Values estimated by a neural network for possibly hypothetical materials:

Task: estimate the ML-r²SCAN result for a neutral Fe vacancy (VFe) in Fe7Ta6 mu phase (Fe-rich).
Answer: E_f 2.68 eV

Task: estimate the ML-r2SCAN+rVV10 result for a neutral La vacancy (VLa) in Ga2Al2LaSr in C2/m (La-rich).
Answer: E_f 3.91 eV

Task: estimate the ML-r²SCAN result for a neutral O vacancy in Sc2ZnRuO6 in Pmm2 (O-rich).
Answer: E_f 4.11 eV

Task: estimate the ML-HSE06 result for a neutral S vacancy (VS) in TaHS2 in R3m (S-rich).
Answer: E_f 3.34 eV